Machine-learning estimates, not calculations

Formula; Functional; Remark; Ideal work of separation (W_sep) [J m⁻²]
I4/mmm K₂HgO₂(001)/I4₁/a SrWO₄(001); estimated r2SCAN+rVV10; -; 0.43
P6₃/mmc AuSn(0001)/P6₃/mmc Cr₂AlC(0001); estimated r2SCAN+rVV10; -; 3.31
P6/mmm YSi₂(101̄0)/P6/mmm LaCu₂(101̄0); estimated r2SCAN+rVV10; -; 2.78
P4/mmm CoPt(001)/I4/mmm TiH₂(101); estimated r2SCAN+rVV10; -; 4.07
P6₃/mmc Tc(101̄0)/P6₃/mmc Nb₂GaC(0001); estimated r2SCAN+rVV10; -; 5.43
Fm3̄m AcH₂(111)/P3̄m1 Ta₂C(011̄1); estimated r2SCAN+rVV10; -; 1.86
P6₃/mmc Ti(101̄1)/P2₁/c Ca₃WO₆(101̄); estimated r2SCAN+rVV10; this method failed a lab check: work of separation; 3.1
Pnma Ni₂Si(100)/P6₃/mmc Ru(101̄0); estimated r2SCAN+rVV10; -; 4.51